{"formula": "GdIrSi", "sg": "P213", "xc": "ML-r2SCAN meta-GGA", "magnetisation [T]": 1.251}